V_Li in Li4O5Te [P-1] was studied in ML-r²SCAN with HSE06 band edges (remark: further charges may be stable), where its transition level above valence band (0/-1) equals 1.5 eV.